Calculated results with some random noise added

Calculations on the F_O-H_i associate in monoclinic HfO2 (P21/c) with approximate HSE06 yield a complex binding energy (energy cost of separating the pair) for (F_O–H_i) (q = 0) from F_O (q = +1) + H_i (q = -1) of 0.2 eV.
With approximate HSE06, we obtain for Al on Si's site next to B on C's site in 4H-SiC (P63mc) a complex binding energy (energy cost of separating the pair) for (Al_Si–B_C) (q = -2) from Al_Si (q = -1) + B_C (q = -1) of -1 eV.